None of the values below was calculated or measured; each is a machine-learned estimate of what the named method would yield. Some random noise has been added.

For the Zn_Si substitutional defect adjacent to a single Br atom replacing Si in silicon, the neutral binding energy (referenced to the two isolated neutral defects, positive if pairing is favoured) at the estimated HSE06 level of theory is about 2.7 eV.
The estimated r2SCAN+rVV10 data give the impurity-modified work of separation for Ag(111) on Ti-ended 211 MAX-type Ti2AlC(0001) with an amount of Cl equivalent to 0.89 ML between them (remark: this method has passed no lab check, and failed one on pairs that react) as 0.53 J/m2.
When the Mo(110)/Ti-ended tetragonal perovskite-type PbTiO3(100) boundary decorated with 0.78 ML of Al (remark: not checked against measurements) is treated with estimated r2SCAN, the impurity-modified work of separation is 1.4 J/m2.
The table lists the estimated r2SCAN+rVV10 work of separation (relaxed, with the impurity staying on whichever surface gives the lower energy) for Sb(0001)/W2C(111) (ζ-Fe2N structure) with 1/2 ML of B between film and substrate (remark: this method has passed no lab check, and failed one on pairs that react) as about 1.4 J/m2.
If you need the binding energy (energy released when two neutral defects form a neutral pair) for a vacancy left by a missing Si atom and Sr at a site normally held by Si on neighbouring sites in SiGe (F-43m), estimated HSE06 gives 3.1 eV.
In estimated HSE06, the pair stabilization energy (energy saved by combining two neutral defects into a neutral complex) associated with a pair of adjacent defects in bulk hexagonal BN comprising the Bi-on-B substitution and H at a site normally held by N is about 7.3 eV.
Estimated r2SCAN segregation energy per atom (most stable interface position minus a position inside the semiconductor) for a substitutional Be atom at the boundary between Ge(001) and a film of NiSi2 (remark: an idealized interface): about -1.2 eV.
Within estimated r2SCAN, the segregation energy per dopant atom for the Pd_i defect at the SiGe(110) face beneath a layer of IrSi (remark: an idealized interface) comes to -1.10 eV.
The entry for an interface holding B at an areal density of 13.1 nm^-2 between Nb(110) and Ti-ended Ti2AlN(0001) (211 MAX structure) (remark: this method has passed no lab check, and failed one on pairs that react) records the estimated r2SCAN+rVV10 relaxed separation energy per unit area as about 6.02 J/m2.
Density functional theory with estimated r2SCAN puts the separation energy per unit area (after relaxation, impurity kept on the side that minimizes the energy) for an interface holding 6.5e14 atoms/cm² of H between TiN(001) and NaCl(001) (rock salt structure) (remark: not checked against measurements) at about 0.02 J/m2.
This section concerns Au(001) bonded to rutile-type IrO2(110) with F at 6.3 atoms per nm² in between (remark: not checked against measurements), whose relaxed separation work (lower of the values for leaving the impurity on the film or on the substrate) in estimated r2SCAN is 1.3 J/m2.
In the estimated r2SCAN+rVV10 description of an overlayer of NiAl(110) on TiB(101) (FeB structure) with C at 10.1 atoms per nm² at the buried interface (remark: this method has passed no lab check, and failed one on pairs that react), the interfacial work of separation (both surfaces relaxed, impurity retained by the one that binds it more strongly) is 2.62 J/m2.
